| formula | space group | theory | long-wavelength Δn |
|---|---|---|---|
| Mg4As2S | I-42d, no. 122 | ML-r²SCAN shifted to the HSE06 gap | 0.0127 |
| GeW2TeSe4 | P3, no. 143 | ML-r²SCAN shifted to the HSE06 gap | 0.61 |
| Cs3K2Cl10 | P312 | ML-r²SCAN+rVV10 shifted to the HSE06 gap | 0.52 |
| Pd2Y2SrO7F2 | P-1, no. 2 | ML-r²SCAN shifted to the HSE06 gap | 0.196 |
| CsYTe3S2O14 | Ama2 | ML-r²SCAN shifted to the HSE06 gap | 0.077 |
| GaY3P2S8 | Cmc2_1, no. 36 | ML-r²SCAN shifted to the HSE06 gap | 0.088 |
| HfCuLa2O6 | C2/m, no. 12 | ML-r²SCAN shifted to the HSE06 gap | 0.141 |
| Ni4TcSrRb2K6H25 | C2/m, no. 12 | ML-r²SCAN shifted to the HSE06 gap | 0.076 |